Surrogate-model predictions

rutile stannic oxide (P4₂/mnm), nickel in an interstitial position adjacent to the oxygen self-interstitial (Niᵢ–Oᵢ); ML-HSE06 (remark: shallow levels aren't counted); transition level above valence band (+1/0): 1.75 eV
wurtzite aluminum nitride (P6₃mc), substitutional germanium on the aluminum site adjacent to iron in an interstitial position (Ge_Al–Feᵢ); ML-predicted HSE06 (remark: shallow levels aren't counted); transition level above valence band (+3/+2): 0.53 eV